Estimates for ideal, clean interfaces

crystal; method; remark; work of separation (WoS) [J/m2]
Fd-3m Ge(110)/Pnma CaZrO3(010); ML-predicted r2SCAN+rVV10; -; 1
R-3m KTbS2(10-14) on P63/mmc LiO(10-10); ML-predicted r2SCAN+rVV10; -; 0.6
R-3m PtCoO2(0001)/Fm-3m ScB12(110); ML-predicted r2SCAN+rVV10; -; 5.5
P6/mmm NbAu2(11-20)/Pm-3m ThRh3(100); ML-predicted r2SCAN+rVV10; -; 4.4
Fm-3m TbAs(100)/Fm-3m RbF(100); ML-predicted r2SCAN+rVV10; this method failed a lab check: work of separation; 0.6
Fm-3m Co2MnAl(110)/Fm-3m TbTe(100); ML-predicted r2SCAN+rVV10; -; 1.8
R-3 Ba2BiSbO6(10-11) on R-3 CaPtF6(01-12); ML-predicted r2SCAN+rVV10; -; 0.7
P63/mmc Dy(10-11)/P21/c Co2Al9(101); ML-predicted r2SCAN+rVV10; -; 2.9
Fd-3m YNi2(100)/Fm-3m Al(110); ML-predicted r2SCAN+rVV10; -; 3.5
Pm-3m AuZn(100)/Fm-3m Au(111); ML-predicted r2SCAN+rVV10; -; 2.6
I41/amd TaBO4(110)/P2/c ScTaO4(010); ML-predicted r2SCAN+rVV10; -; 1.3
R-3c Zr3O(0001)/Pm-3m HfIr3(110); ML-predicted r2SCAN+rVV10; -; 6.3
P4/nmm PbClF(001)/F-43m CdS(110); ML-predicted r2SCAN+rVV10; -; 0.4
F-43m TiCoSb(110)/Pm-3m TlBr(100); ML-predicted r2SCAN+rVV10; -; 0.6
I4/mcm Ni2B(211)/I41md NbP(001); ML-predicted r2SCAN+rVV10; -; 4.7
R-3m PdCoO2(0001) on Pnma Cd2GeAs4(100); ML-predicted r2SCAN+rVV10; this method failed a lab check: work of separation; 3